LiSr2Cu2 [Cmmm] / ML-DFT-r2SCAN / elastic constant (C12) 19 GPa